TiH2 on β-Ga2O3(100) was studied in ML-r2SCAN with HSE06 band edges (remark: this method failed a lab check), where its E$_{c}$ − E$_{F}$ at the interface equals 0.22 eV.
Within ML-r2SCAN with HSE06 band edges, the NbB$_{2}$/ZnS(001) interface (remark: this method failed a lab check) is found to have an E$_{c}$ − E$_{F}$ at the interface of 1.14 eV.
the Pt$_{3}$Te$_{4}$/GaAs(100) interface was studied in ML-r2SCAN with HSE06 band edges (remark: this method failed a lab check), where its E$_{c}$ − E$_{F}$ at the interface equals 0.93 eV.
Within ML-r2SCAN with HSE06 band edges, the Mg$_{2}$Y/diamond(110) interface (remark: this method failed a lab check) is found to have an E$_{c}$ − E$_{F}$ at the interface of 4.25 eV.
the Mo$_{2}$N/AlGaN$_{2}$(0001) interface was studied in ML-r2SCAN with HSE06 band edges (remark: this method failed a lab check), where its E$_{c}$ − E$_{F}$ at the interface equals 1.81 eV.
Within ML-r2SCAN with HSE06 band edges, the HfGa$_{2}$/ZnSe(110) interface (remark: this method failed a lab check) is found to have an E$_{c}$ − E$_{F}$ at the interface of 0.76 eV.
the WNi$_{4}$/CdSe(0001) interface was studied in ML-r2SCAN with HSE06 band edges (remark: this method failed a lab check), where its E$_{c}$ − E$_{F}$ at the interface equals -0.27 eV.
Within ML-r2SCAN with HSE06 band edges, the Mo$_{3}$Ge/GaP(100) interface (remark: this method failed a lab check) is found to have an E$_{c}$ − E$_{F}$ at the interface of 1.16 eV.
the Hf$_{2}$Ni/AlN(0001) interface was studied in ML-r2SCAN with HSE06 band edges (remark: this method failed a lab check), where its E$_{c}$ − E$_{F}$ at the interface equals 2.83 eV.
the La$_{2}$Sn$_{5}$/AlP(110) interface was studied in ML-r2SCAN with HSE06 band edges (remark: this method failed a lab check), where its E$_{c}$ − E$_{F}$ at the interface equals 0.82 eV.
the TaRu/Ge(100) interface was studied in ML-r2SCAN with HSE06 band edges (remark: this method failed a lab check), where its E$_{c}$ − E$_{F}$ at the interface equals 0.59 eV.
Within ML-r2SCAN with HSE06 band edges, the FeGe/AlN(0001) interface (remark: this method failed a lab check) is found to have an E$_{c}$ − E$_{F}$ at the interface of 2.18 eV.